All results below come from a machine-learned surrogate that estimates what the named method would give; none is a calculation or measurement. Some random noise has been added.

The ML-predicted r²SCAN functional places the dopant segregation energy for an interstitial Co atom at the interface of PdCu3 (relaxed from COD 5910109) on Si (110) (remark: an idealized interface) at -1.9 eV.
With the ML-predicted r²SCAN functional, the segregation energy for In occupying one Si site at the interface of Si (111) with an overlayer of Rh2Sn (relaxed from COD 1522864) (remark: an idealized interface) works out to about -1.32 eV.
The ML-predicted r²SCAN value of the segregation energy per dopant atom for Mg occupying one Si site located at the Si (110)/Gd3Si5 boundary (remark: an idealized interface) is about -2.78 eV.
Evaluating the segregation energy (final minus initial energy as the dopant leaves the semiconductor interior for the best interface site) for H at an interstitial site at the Rh2Si/Si (110) interface (remark: an idealized interface) with ML-predicted r²SCAN gives -1.2 eV.
ML-predicted r²SCAN predicts the segregation energy per dopant atom for interstitial vanadium at the NbB2/Si (110) interface (remark: an idealized interface) to be about -1.72 eV.
